ML estimates for materials that may not exist.

monolayer PtSe2 on Ni(100) was studied in ML-r2SCAN+rVV10 with HSE06 band edges (remark: this method failed a lab check), where its φBn equals 1.11 eV. La2Ti2As2OIn2 [I4/mmm, #139] was studied in ML-DFT (r2SCAN), where its E_form equals -1.42 eV per atom. VW6Ta [P4/mmm] was studied in ML-DFT (r2SCAN), where its predicted E_gap equals 0.00 eV. WSe3O12 [P-1] was studied in ML-DFT (r2SCAN), where its compression modulus equals 26.0 GPa. Within ML-r2SCAN with HSE06 band edges, a film of IrSi on β-Ga2O3(100) (remark: this method failed a lab check) is found to have a φBn of 0.47 eV. Within ML-DFT (r2SCAN), a (10-10) slab of CaAl5SiC [P6_3mc, #186] is found to have a surface formation energy of 0.96 J m⁻². Within ML-DFT (r2SCAN), Y2AuAl [P2_1/m, #11] is found to have an ωp of 2.68 eV. Within ML-DFT (r2SCAN), CaAu3Si7 [R-3c, #167] (remark: without LO-TO splitting) is found to have a highest-frequency Γ mode without LO–TO splitting of 436 1/cm. amorphous Ge29Te44Se27 was studied in ML-r2SCAN+rVV10 (remark: a learned potential made the glass), where its volumetric mass density equals 4.96 g/cm^3. Pm-3m LaAlO3(110) covered by P6_3/mmc Os(0001) was studied in ML-r2SCAN+rVV10 (remark: this method failed a lab check), where its W_sep equals 1.54 J m⁻². Within ML-DFT (r2SCAN), glassy W0.67Al0.33OxNy (N/(N+O) = 0.37) (remark: a learned potential made the glass) is found to have a static dielectric constant of 13.4. Within ML-DFT (r2SCAN), Cs2SnBr2Cl4 [I4/mmm, #139] is found to have an electronic contribution to the dielectric constant from r2SCAN of 2.97. Within ML-r2SCAN+rVV10, Bi(0001) on TiO2-ended SrTiO3(001) (cubic perovskite structure) (remark: this method failed a lab check) is found to have a W_sep of 0.43 J m⁻². Within ML-DFT (r2SCAN), Sr4TeS3 [Pm-3m] is found to have a direction-averaged phonon thermal conductivity of the isotopically pure crystal at 300 K from the Boltzmann transport equation with r2SCAN of 5.4 W/m·K. Within ML-DFT (r2SCAN), CaAl2HfO6 [I4_1/a, #88] is found to have an effective mass (holes) of 3.6 m_e. Within ML-DFT (r2SCAN), one platinum and one iridium atom with their lattice sites swapped in Al3Cu3Ni28IrPt [R3, #146] (charge: 0) is found to have a total energy change on exchanging the positions of two nearby atoms of -0.40 eV. ordered GeSe0.25Te0.75 [P-1, #2] was studied in ML-r2SCAN+rVV10, where its compression modulus equals 27.4 GPa. Mg21Be7Fe2Ni2O32 [C222_1, #20] (300 K) was studied in ML-r2SCAN+U, where its lattice thermal conductivity κl in the absence of isotopic disorder equals 15.8 W/m·K. the largely disordered BeIr–a-HfO2 interface, with 7 O/nm² at the interface was studied in ML-DFT (r2SCAN) (remark: a learned potential made the glass; this method failed a lab check), where its EWF equals 4.75 eV. A neutral O vacancy in Cu2Nb2O7 [P-1] (O-rich) was studied in ML-hybrid DFT (HSE06), where its formation energy equals 3.03 eV. Cr4Pd3Rh2S12 [Fd-3m] was studied in ML-DFT (r2SCAN), where its ωp equals 1.72 eV. Ag2Cu3F8 [C2/m, #12] was studied in ML-DFT (r2SCAN) (remark: without LO-TO splitting), where its highest-frequency Γ mode without LO–TO splitting equals 479 1/cm. Within ML-DFT (r2SCAN), CsMoO2(AsO4) [Fddd, #70] is found to have a compression modulus of 38.8 GPa. single-layer WSe2 in contact with RuO2(110) was studied in ML-r2SCAN+rVV10 with HSE06 band edges (remark: this method failed a lab check), where its φBn equals 1.63 eV. Rb2ZrBr6 [Fm-3m, #225] was studied in ML-r2SCAN+rVV10, where its electron band mass equals 1.84 m_e. Within ML-r2SCAN+U, Cr and Pd on each other's sites in PdCrO2 [R-3m] (charge: 0) is found to have a total energy change on exchanging the positions of two nearby atoms of 4.02 eV. Within ML-hybrid DFT (HSE06), PbZnBP2O9 [P-1, #2] is found to have a predicted E_gap of 2.07 eV. Within ML-DFT (r2SCAN), a (001) slab of ordered SrHf0.75Zr0.25O3 [P-1, #2] is found to have a surface formation energy of 1.26 J m⁻². Within ML-DFT (r2SCAN), a (010) slab of Sc2SnO [Cmcm, #63] is found to have a surface formation energy of 0.76 J m⁻². Within ML-r2SCAN+rVV10, glassy Ga38Si27Te35 (remark: a learned potential made the glass) is found to have an E-modulus of 50.1 GPa. Within ML-hybrid DFT (HSE06), SrCdS2 [Pnma, #62] is found to have a high-frequency dielectric constant of 5.21. The (116) surface of MnInBi2 [I-42d] was studied in ML-r2SCAN+rVV10, where its surface formation energy equals 0.46 J m⁻².